Properties predicted by machine learning for real and hypothetical materials (not calculations)

amorphous SiO2/HfO2 with an oxide layer of 75% Sr and 25% Be was studied in ML-r2SCAN meta-GGA (remark: a learned potential made the glass; this method failed a lab check; the HfO2 is largely crystalline), where its Vth change equals -0.96 V. In0.6875Ga0.3125As/In0.0625Ga0.9375Sb on In0.6875Al0.3125As(001) was studied in ML-HSE06 + spin-orbit coupling (remark: this method failed a lab check), where its valence band offset of In$_{0.6875}$Ga$_{0.3125}$As with respect to In$_{0.0625}$Ga$_{0.9375}$Sb equals -0.8 eV. TiN(001) on TiSi(210) (FeB structure) was studied in ML-r2SCAN+rVV10 (remark: this method failed a lab check), where its work of separation equals 1.6 J/m². Within ML-r2SCAN, with HSE06's ε∞, cubic Ba$_{4}$O$_{19}$Sb$_{6}$ [I23, no. 197] is found to have an ε(0) of 11. tetragonal Ba$_{4}$O$_{10}$Ti$_{3}$(0 0 1) [I4/mmm, no. 139] was studied in ML-r2SCAN+rVV10, where its valence band maximum below the vacuum level equals 3.2 eV. La3RuGe2 [Pm] was studied in ML-DFT (PBEsol), where its G-modulus equals 21 GPa. Within an ML model of the study of adsorption in HSE06+D4 (starting from r2SCAN's structures), orthorhombic LaRu$_{3}$(0 1 1) [Pnma, no. 62] is found to have an energy change on nitrogen adsorption using the HSE06 hybrid functional with Grimme's D4 dispersion of -1.4 eV. Within ML-r2SCAN meta-GGA, amorphous Al$_{16}$Se$_{43}$Ti$_{41}$ (remark: a learned potential made the glass) is found to have a static relative permittivity ε$_{r}$ of 17.